About these data: all values are estimated by a machine-learned model of the named method and are neither calculated nor measured. Some random noise has been added.

ML-estimated HSE06 hybrid DFT binding energy Eb for neutral defects (isolated defects minus complex) for a Cr–Ag defect pair (Cr_{Ge}–Ag_{i}) in zincblende Si0.5Ge0.5 (an ordered alloy): about 2.5 eV.
When Nb_Ge-Mg_Si in zincblende SiGe (ordered alloy) is treated with ML-estimated HSE06 hybrid DFT, the complex binding energy for neutral pair from neutral constituents (positive if bound) is about 2.3 eV.
Turning to the calcium-hydrogen pair (Ca_Si–Hᵢ) in Si-I, the ML-estimated HSE06 hybrid DFT association energy (neutral pair from neutral constituents, isolated defects minus complex) amounts to 2.3 eV.
ML-estimated HSE06 hybrid DFT predicts the pairing energy (neutral pair from neutral constituents, positive if bound) for Sb at a substitutional site adjacent to the Fe interstitial in diamond cubic silicon (Fd3̄m, #227) to be 0.55 eV.
Next is the Fe_Si–Oᵢ complex in diamond cubic elemental silicon (Fd3̄m), where ML-estimated HSE06 hybrid DFT puts the binding energy (positive if they attract) (between neutral defects) at 0.5 eV.
Here the total complex binding energy (summed formation energies of the neutral constituents minus that of the neutral cluster) for the In3SnV cluster in Ge is given by ML-estimated HSE06 hybrid DFT as about 3.9 eV.
The ML-estimated HSE06 hybrid DFT data give the stepwise interstitial binding energy for the Co interstitial attached to the vacancy-centred C4V cluster in diamond-cubic Ge (Fd-3m) (remark: all defects neutral) as 2.51 eV.
Within the ML-estimated HSE06 hybrid DFT approximation, the association energy for neutral pair from neutral constituents (energy released on pairing) for a Li-on-Si substitution complexed with a Cr interstitial (Li_Si–Cr_i) in zinc-blende SiGe (an ordered alloy) takes the value 2.34 eV.
For Mg on Si's site next to interstitial Na in diamond cubic Si (Fd-3m), the binding energy (energy cost of separating the pair) for neutral defects expected from ML-estimated HSE06 hybrid DFT is 1.9 eV.
The predicted binding energy of the complex (positive if bound) for neutral defects for Ba on Ge's site next to interstitial Na in diamond-cubic Ge (Fd-3m), using ML-estimated HSE06 hybrid DFT, is 2.0 eV.
Going by ML-estimated HSE06 hybrid DFT, the stepwise interstitial binding energy for O at an interstitial site trapped by a vacancy whose nearest neighbours include four Sb in silicon-I (remark: all defects neutral) should be 0.8 eV.
The ML-estimated HSE06 hybrid DFT functional places the binding energy (positive if they attract) (between neutral defects) for a pair made of C in an interstitial position and Mn in an interstitial position in Si at 1.3 eV.
